# Machine-learning estimates for real and hypothetical materials (not first-principles results)

monolayer ZrNCl on Pb(110) / ML-r2SCAN+rVV10 / work of separation without relaxation: 0.31 J m⁻²